Surrogate-model predictions for materials that may not exist:

ML-HSE06 with spin–orbit coupling run on GaAs–Cd0.875Mg0.125S0.8125Te0.1875 heterointerface on a (110) InP substrate finished: predicted second layer's gap = 1.74 eV